Neural-network predictions for possibly hypothetical materials (not first-principles results):

ML-r2SCAN+rVV10 with HSE06 band edges run on Co₂FeAl(111) (Fm-3m)/CdTe(110) (F-43m) (remark: this method failed a lab check) finished: electron barrier = 0.1 eV
ML-r2SCAN+rVV10 with HSE06 band edges run on Im-3m Nb(100) on I-43m Li3NbO4(100) (remark: this method failed a lab check) finished: electron barrier = 0.9 eV
ML-r2SCAN+rVV10 with HSE06 band edges run on ZrC(100) (Fm-3m)/ZnTe(110) (F-43m) (remark: this method failed a lab check) finished: electron barrier = 1.4 eV
ML-r2SCAN+rVV10 with HSE06 band edges run on P63/mmc Ti2GaC(0001) on Pna21 CdP2(100) (remark: this method failed a lab check) finished: electron barrier = 0.9 eV
ML-r2SCAN+rVV10 with HSE06 band edges run on ScPt₃(110) (Pm-3m)/ZnAl₂Te₄(100) (I-4) (remark: this method failed a lab check) finished: electron barrier = 1.6 eV
ML-r2SCAN+rVV10 with HSE06 band edges run on NbAs₂(001) (C2/m)/Na₂Te(110) (Fm-3m) (remark: this method failed a lab check) finished: electron barrier = 0.8 eV
ML-r2SCAN+rVV10 with HSE06 band edges run on Ta(100) (Im-3m)/SO₂(101) (P4₁2₁2) (remark: this method failed a lab check) finished: electron barrier = 2.0 eV
ML-r2SCAN+rVV10 with HSE06 band edges run on TiRu(100) (Pm-3m)/Lu₂O₃(110) (Ia-3) (remark: this method failed a lab check) finished: electron barrier = 1.4 eV
ML-r2SCAN+rVV10 with HSE06 band edges run on Pm-3m YMg(110) on I4/mmm Bi2O2Te(101), fit 3 (remark: this method failed a lab check) finished: electron barrier = -0.7 eV
ML-r2SCAN+rVV10 with HSE06 band edges run on Fm-3m TaC(100) on I-4 ZnGa2Se4(100) (remark: this method failed a lab check) finished: electron barrier = 0.8 eV
ML-r2SCAN+rVV10 with HSE06 band edges run on ScSb(100) (Fm-3m)/GeO₂(100) (P4₂/mnm) (remark: this method failed a lab check) finished: electron barrier = -0.1 eV
ML-r2SCAN+rVV10 with HSE06 band edges run on W(110) (Im-3m)/LuTaO₄(11-1) (P2/c) (remark: this method failed a lab check) finished: electron barrier = 1.6 eV
ML-r2SCAN+rVV10 with HSE06 band edges run on Nb₂Se(001) (C2/m)/HfS₂(0001) (P-3m1) (remark: this method failed a lab check) finished: electron barrier = 0.2 eV
ML-r2SCAN+rVV10 with HSE06 band edges run on Ag(111) (Fm-3m)/Ba₂ZrTe₄(110) (I4/mmm), coincidence cell 3 (remark: this method failed a lab check) finished: electron barrier = -0.2 eV
ML-r2SCAN+rVV10 with HSE06 band edges run on CuAl₂(101) (I4/mcm)/InGaAs₂(112) (P-4m2) [zincblende (110)] (remark: this method failed a lab check) finished: electron barrier = 0.0 eV
ML-r2SCAN+rVV10 with HSE06 band edges run on Ag₃Sn(100) (Pmmn)/Sr₃V₂O₈(01-15) (R-3m) (remark: this method failed a lab check) finished: electron barrier = 1.3 eV